{"formula": "orthorhombic ZnB₂Te₃Se", "sg": "Pna2₁", "xc": "ML-r2SCAN+rVV10 and r2SCAN", "largest thickness coupling k2 [%]": 0.2}